Crystal, Space group, Theory, Electron effective mass m* [mₑ]
BaMgCdBi2, P3m1, ML-r2SCAN+rVV10, 0.08